Estimates, from a fitted model

Re: ML-estimated indentation hardness of Zr2.1Pd2Al0.9
It's 8.6 GPa.
As a reference point, Ag2BiS4 has an ML-estimated Vickers hardness of 1.9 GPa.